Surrogate-model predictions

Compound  Case  Functional  Binding energy (positive if they attract) (Fermi level at the conduction band's bottom) [eV]
4H-carborundum  Na_i–Fe_i  ML-hybrid DFT (HSE06)  0.31